compound, symmetry, method, v_m [km s⁻¹]
TaCo2Rh, P4/mmm, ML-r²SCAN, 3.3
LiCu3ZrSe4, P-43m, ML-r²SCAN, 2.4
Sr6La3Y3Al4Zn8, P-42m, ML-r²SCAN, 2.6
ThWB4, Cmmm, ML-r²SCAN, 4.6
Na5IO6, R-3c, ML-r²SCAN, 3.6
RbAgGdNbO5, P4/nmm, ML-r²SCAN, 2.6
Mg2CrWC4, Pmn2_1, ML-r²SCAN, 4.0
Zr9Bi6S4, I-4, ML-r²SCAN, 2.6
Y4MnNi2SnRuC, P4mm, ML-r²SCAN, 3.1
CaAs2O6, P-31m, ML-r²SCAN, 4.5
UPd4P2, P42/mnm, ML-r²SCAN, 2.3
RuC2O7F, Cmmm, ML-r²SCAN, 3.0
double perovskite LiLa2SbO6, -, ML-r²SCAN, 3.3
Mn4NbGa3, I4/mmm, ML-r²SCAN, 2.9
Ti8GaCoSi2Ge12, P-3m1, ML-r²SCAN, 4.0
Ca4Ba3CoTc8O24, P2, ML-r2SCAN+U, 4.1
SH7N7O4, P-1, ML-r2SCAN+rVV10, 2.6
Ac2Rh3IrGe4, P4/mmm, ML-r²SCAN, 2.8
V2AlS, Cmcm, ML-r²SCAN, 4.6
Y2V4Zn2Ni4O21, Pca2_1, ML-r2SCAN+U, 3.9
Zr3Ta4Ag3Mo4, P-1, ML-r²SCAN, 2.5
MgTa2Ir2, P4/mbm, ML-r²SCAN, 2.5
Ti5Co4Ga, P4/mmm, ML-r²SCAN, 3.9
Au4Al3Si, Pmm2, ML-r²SCAN, 2.0